Machine-learning estimates, not calculations

According to estimated r2SCAN+rVV10, CsCl-type NdHg (110) grown on orthorhombic Cr3C2 (100) has an ideal work of separation (W_sep) of 3.17 J/m².
According to estimated r2SCAN+rVV10, cubic SrTl (110) grown on tetragonal TaTe4 (100) has an ideal work of separation (W_sep) of 1.05 J/m².
At the estimated r2SCAN+rVV10 level, orthorhombic CuTe (001) grown on orthorhombic ScAlN2 (010) [wurtzite (10-10)] (remark: this method failed a lab check: work of separation) shows an ideal work of separation (W_sep) of 0.74 J/m².
At the estimated r2SCAN+rVV10 level, orthorhombic Fe3Al2Si4 (001) grown on orthorhombic MoO3 (100) (remark: this method failed a lab check: work of separation) shows an ideal work of separation (W_sep) of 2.16 J/m².